Machine-learning estimates, not calculations

## 4H-silicon carbide (#186), complex of substitutional beryllium on the silicon site and substitutional platinum on the silicon site
ML-predicted HSE results
pairing energy (> 0 is attractive) for Fermi energy at the conduction band edge: -1.25 eV